Approximate values: calculated results with some random noise added.

Turning to Ge in place of Si at the interface of GaP on Si(001) (1.69×10¹⁴ per cm²), the approximate HSE06 hybrid DFT impurity energy at the interface relative to the Si interior amounts to 0.0 eV.
Q: What is the approximate HSE06 hybrid DFT impurity energy at the interface relative to the Si interior for Zn_Ge or Zn_Si at the Si0.5Ge0.5/Si(111) interface (areal density 1.95 × 10¹⁴ cm⁻²) (remark: the alloy is an ordered stand-in)? A: -0.54 eV.
As for B substituting for Al, Ga or In at the In0.5Al0.5As/In0.5Ga0.5As(001) interface (areal density 0.72 × 10¹⁴ cm⁻²), the segregation energy from bulk In0.5Ga0.5As with approximate r2SCAN meta-GGA comes out at about 0.03 eV.
For Cd substituting for Al, Ga or In at the In0.5Al0.5P/In0.5Ga0.5P(001) interface (areal density 0.78 × 10¹⁴ cm⁻²), approximate r2SCAN meta-GGA gives the segregation energy from bulk In0.5Al0.5P as -0.18 eV.
The approximate HSE06 hybrid DFT result for the segregation energy from bulk Al0.25Ga0.75N of Zn replacing Al or Ga at the interface of Al0.25Ga0.75N grown on GaN(0001) (areal density 2.85 × 10¹⁴ cm⁻²) is about -0.02 eV.
Going by approximate r2SCAN meta-GGA, the segregation energy from bulk GaAs for N replacing As or P at the interface of In0.5Ga0.5P grown on GaAs(001) (areal density 1.56 × 10¹⁴ cm⁻²) should be about -0.3 eV.
The approximate r2SCAN meta-GGA number for the impurity energy at the interface relative to the Si interior of the Si0.75Ge0.25/Si(110) heterojunction with H incorporated interstitially at the interface (areal density 1.19 × 10¹⁴ cm⁻²) (remark: the alloy is an ordered stand-in) is about 0.00 eV.
The short answer is that the approximate HSE06 hybrid DFT impurity energy at the interface relative to the Si interior for the Si0.5Ge0.5/Si(001) heterojunction with F incorporated interstitially at the interface (areal density 1.69 × 10¹⁴ cm⁻²) (remark: the alloy is an ordered stand-in) is 0.09 eV.
